compound; space group; functional; elastic tensor component C44 [GPa]
TiCrPd6; P4/mmm; ML-r²SCAN; 100.2
Y4AgS3; Cmmm; ML-r2SCAN+rVV10; 40.1